Approximate values: calculated results with some random noise added.

What does approximate r2SCAN (VASP, relaxed) give for the segregation energy relative to the bulk of Ga for Si in plane 1 (site 4, with 4 Ti and 4 Si as neighbours) at a contact of amorphous Ti0.50Si0.50 on Si, sample 3? about -0.7 eV.
We consider B substituting for Si in plane 3 (site 1, 4 Si neighbors) at the a-Ti0.50Si0.50/Si interface, sample 23, for which the approximate HSE06+SOC segregation energy relative to the bulk is -0.95 eV.
The value we adopt for the approximate HSE06 (Ansatz, unrelaxed) segregation energy relative to the bulk of a-Ti0.50Si0.50/Si (wide contact sample 5, dopant: P_Si, plane 4, site 7, NN: 4 Si) is -0.5 eV.
Checked the approximate r2SCAN (VASP, unrelaxed) segregation energy relative to the bulk for P_Si at the a-Ti0.50Si0.50/Si contact (sample 26, plane 2, site 2, neighbours: 1 Ti, 4 Si) and got about -0.23 eV.
Property: segregation energy relative to the bulk; system: Sb substituting for Si in plane 5 (site 1, 4 Si neighbors) at the a-Ti0.50Si0.50/Si interface, sample 14; approximate r2SCAN (VASP, relaxed, k points: 4, spin orbit: False) value: about 0.09 eV.
The approximate HSE06+SOC number for the segregation energy relative to the bulk of Se for Ge in plane 5 (site 3, with 1 Ge and 3 Si as neighbours) at a contact of amorphous Ti0.50(Si,Ge)0.50 on Si0.5Ge0.5, sample 4 is -0.2 eV.
Estimated segregation energy relative to the bulk for As substituting for Si in plane 2 (site 1, 4 Si neighbors) at the a-Ti0.33Si0.67/Si interface, sample 1 (approximate r2SCAN (VASP, relaxed)): -0.67 eV.
Property: segregation energy relative to the bulk; system: B_Si in the film at the a-Ti0.33(Si,Ge)0.67/Si0.5Ge0.5 interface (sample 4, site 7, neighbors: 4 Ti, 2 Ge, 2 Si); approximate HSE06+SOC value: -0.82 eV.
